All values below are estimates from a machine-learned model of what the named method would give, not calculations or measurements. Some random noise has been added.

For the interfacial work of separation for an interface holding 1.3e15 H atoms per square centimetre between platinum(111) and germanium dioxide (101) (rutile type) (remark: this method failed a lab check: a work of adhesion's change between two substrates), the ML-r²SCAN+rVV10 value is 0.5 J/m^2.
Based on ML-r²SCAN, the work of separation (relaxed, with the impurity staying on whichever surface gives the lower energy) for an overlayer of gold(001) on CrB-type vanadium monoboride (111) with B at 7.6 atoms per nm² at the buried interface (remark: not checked against measurements) is estimated at about 2.29 J/m^2.
Estimated association energy for neutral pair from neutral constituents (positive if bound) for As on O's site next to Be on Cu's site in Cu2O (Pn-3m) (ML-HSE): 1.0 eV.
Going by ML-r²SCAN+rVV10, the relaxed separation energy per unit area for an interface holding N at an areal density of 12.2 nm^-2 between molybdenum(110) and orthorhombic perovskite-type lanthanum scandate (010) (remark: this method failed a lab check: a work of adhesion's change between two substrates) should be 0.9 J/m^2.
The pairing energy (energy released on pairing) for neutral pair from neutral constituents for the As–Zn complex (As$_{O}$–Zn$_{i}$) in cubic Sc$_{2}$O$_{3}$ (Ia-3), according to ML-HSE, is 4.0 eV.
